Surrogate-model predictions

Formula & Theory & Separation work [J/m2] \\
\hline
As$_2$S$_3$(010) on CdSnP$_2$(110) & ML-r2SCAN+rVV10 & 0.35 \\
cubic ZnS(110) on ZnSiAs$_2$(110) & ML-r2SCAN+rVV10 & 1.43 \\
PdTe(0001) on PdAs$_2$(111) & ML-r2SCAN+rVV10 & 2.23 \\
NiGe(001) on HfMo$_2$(100) & ML-r2SCAN+rVV10 & 4.4 \\